{"compound": "orthorhombic La4Sc2Ni7Ge8Rh2", "space_group": "Pmmm", "method": "ML-DFT (r2SCAN)", "formation energy [eV/atom]": -0.78}
{"compound": "Ba4IrO", "space_group": "C2/m", "method": "ML-r2SCAN+rVV10", "formation energy [eV/atom]": -0.99}
{"compound": "trigonal Ni5Nb4O15", "space_group": "P321", "method": "ML-DFT (r2SCAN)", "formation energy [eV/atom]": -2.18}
{"compound": "CaCeNb2O8", "space_group": "C2", "method": "ML-r2SCAN+rVV10", "formation energy [eV/atom]": -3.35}
{"compound": "monoclinic Mg2Ta2AsPO4", "space_group": "Cc", "method": "ML-r2SCANh", "formation energy [eV/atom]": -2.26}
{"compound": "Zn5Ga6O14", "space_group": "Cmc21", "method": "ML-DFT (r2SCAN)", "formation energy [eV/atom]": -1.88}
{"compound": "tetragonal Ni4Ag4Cl2F13", "space_group": "P4/mmm", "method": "ML-r2SCAN+U", "formation energy [eV/atom]": -1.67}
{"compound": "rhombohedral Y3Nb8Ga3Ni4", "space_group": "R3m", "method": "ML-DFT (r2SCAN)", "formation energy [eV/atom]": -0.27}
{"compound": "rhombohedral MgHgBi2AsP", "space_group": "R3m", "method": "ML-DFT (r2SCAN)", "formation energy [eV/atom]": -0.09}
{"compound": "orthorhombic Cu3Te2S", "space_group": "Cmcm", "method": "ML-DFT (r2SCAN)", "formation energy [eV/atom]": -0.12}
{"compound": "tetragonal Hf2SiAsSe2", "space_group": "P-4m2", "method": "ML-r2SCAN+rVV10", "formation energy [eV/atom]": -1.11}
{"compound": "orthorhombic CaNi3Se4", "space_group": "Imm2", "method": "ML-DFT (r2SCAN)", "formation energy [eV/atom]": -0.69}
{"compound": "tetragonal Sr2NiIn3Ge4", "space_group": "P4mm", "method": "ML-DFT (r2SCAN)", "formation energy [eV/atom]": -0.35}
{"compound": "orthorhombic ScTaB4", "space_group": "Immm", "method": "ML-DFT (r2SCAN)", "formation energy [eV/atom]": -0.94}
{"compound": "tetragonal Ca10Ge5As4Se8S2", "space_group": "I-4m2", "method": "ML-DFT (r2SCAN)", "formation energy [eV/atom]": -1.50}
{"compound": "tetragonal ScCoFeAl", "space_group": "P4/nmm", "method": "ML-DFT (r2SCAN)", "formation energy [eV/atom]": -0.26}
{"compound": "monoclinic Sb2SiS5", "space_group": "P21/c", "method": "ML-r2SCAN+rVV10", "formation energy [eV/atom]": -0.47}
{"compound": "monoclinic Ba2CuGaS4", "space_group": "P21/m", "method": "ML-DFT (r2SCAN)", "formation energy [eV/atom]": -1.58}
{"compound": "monoclinic Mn7Al2P6", "space_group": "C2/m", "method": "ML-DFT (r2SCAN)", "formation energy [eV/atom]": -0.47}
{"compound": "CsRbNaAu3F12", "space_group": "R-3", "method": "ML-r2SCAN0", "formation energy [eV/atom]": -1.97}
{"compound": "monoclinic Sc3BiO6", "space_group": "C2/c", "method": "ML-hybrid DFT (HSE06)", "formation energy [eV/atom]": -3.00}
{"compound": "Co4Mn2F", "space_group": "Fd-3m", "method": "ML-DFT (r2SCAN)", "formation energy [eV/atom]": -0.39}
{"compound": "tetragonal Ba3Sm6Zn3Se10S5", "space_group": "I4/mcm", "method": "ML-r2SCAN+rVV10", "formation energy [eV/atom]": -2.03}
{"compound": "HfVN3", "space_group": "R-3", "method": "ML-HSE06+D3", "formation energy [eV/atom]": -1.18}